A fitted model's guesses for real and hypothetical materials (not calculations).

When HoTl(111) covered by TiN(100) is calculated with ML-r2SCAN+rVV10, the ΔΦ (TiN relative to HoTl) is -0.4 eV.

We ran ML-r2SCAN+rVV10 on K₂CaBeCl₆ (Fm3̄m) and found that its predicted minimum direct band gap is 5.9 eV.

We ran ML-r²SCAN on RbGe₃As₆P₃ (I4̄m2) and found that its cohesive energy is 3.2 eV per atom.

When Sr₆RhPd₂Ir (Cmmm) is calculated with ML-r²SCAN, the Debye temperature is 182 K.

We ran ML-r²SCAN on ThTa(PO₄)₃ (R3c) and found that its single-crystal elastic constant C13 is 75 GPa.

When BaHfSe₃ (C2/c) is calculated with ML-r2SCAN + SOC, the r2SCAN+SOC band gap is 0.4 eV.

We ran ML-r²SCAN on Pb₂(SbO₃)Br (P321) and found that its energy spacing of the two uppermost valence bands is 0.48 eV.

When Ca₂La₂Bi₂P (I4/mmm) is calculated with ML-r2SCAN+rVV10, the rms electron group velocity at E_F is 3.5 ×10⁵ m/s.

When KDy(SeO₃)₂ (Pnma) is calculated with ML-r2SCAN shifted to the HSE06 gap, the ideal solar conversion efficiency of a 0.5 micron thick PV cell without phonon-assisted absorption is 0 %.

We ran ML-r²SCAN on Li₂GeO₃ (Pca2₁) and found that its maximum ω_LO(Γ) is 884 cm⁻¹.

We ran ML-r²SCAN on TiRhSb (F4̄3m) and found that its phonon band center is 185 cm⁻¹.

We ran ML-r²SCAN on Tc₅RuSb (P2₁/m) and found that its volume is 15 Å^3/atom.

We ran ML-r2SCAN and r2SCAN+rVV10 on As₂SeS₂ (P2₁/c) and found that its electronic polarizability α_e is 21 Å³ per formula unit.

We ran ML-r2SCAN+rVV10 on Si₂₆Rb₃₀Co₂Nb₁₆O₆ (P1̄) and found that its saturation magnetic polarisation J_s is 0.01 T.

When CsMgScTe3 (Cmcm) is calculated with ML-r2SCAN+rVV10, the predicted spin-orbit-corrected direct band-gap energy is 1.4 eV.

We ran ML-r2SCAN+rVV10 on BaPdBi (P6̄m2) and found that its position of the reflectivity dip is 450 nm.